These calculated values have been blurred a little, so none is exact

Q: What does approximate DFT-HSE06 give for Sc on Hf's site next to interstitial H in HfO2 [Pca21]?
A: The binding energy (positive if they attract) (between neutral defects) is 5.72 eV.

Q: What does approximate DFT-HSE06 give for Hf on In's site next to interstitial F in InGaZnO4 [P2/m] (an ordered alloy) (remark: the host may rearrange around Hf_In–F_i(+1); Hf_In–F_i can rearrange into a lower defect; F_i can rearrange into a lower defect)?
A: The binding energy (positive if they attract) (Hf_In(+1) + F_i(0) → Hf_In–F_i(+1)) is -0.28 eV.

Q: What does approximate DFT-HSE06 give for the Ti_Mg–Li_Mg complex in periclase (MgO)?
A: The binding energy (positive if they attract) (between neutral defects) is 4.82 eV.

Task: estimate the approximate DFT-HSE06 result for Hf on Si's site next to Si on N's site in β-Si3N4 [P63/m] (remark: Hf_Si–Si_N(+4) may not be converged; Hf_Si–Si_N(+3) may not be converged).
Answer: transition level below conduction band (+4/+3) 5.17 eV

Q: What does approximate DFT-HSE06 give for the N_O–N_O complex in beta-Ga2O3?
A: The transition level below conduction band (+2/0) is 2.39 eV.

Task: estimate the approximate DFT-HSE06 result for Si on Al's site next to Ti on Al's site in alpha-Al2O3 [R-3c].
Answer: transition level above valence band (+2/+1) 3.86 eV

Task: estimate the approximate DFT-HSE06 result for interstitial Ta (Ta_i) diffusion in hexagonal La2O3 (+5 charge state).
Answer: migration barrier (within the (0 0 1) plane) 1.82 eV

Q: What does approximate DFT-HSE06 give for N on O's site next to N on O's site in monoclinic ZrO2 [P21/c] (remark: N_O–N_O(+6) may not be converged)?
A: The transition level above valence band (+6/+4) is 0.48 eV.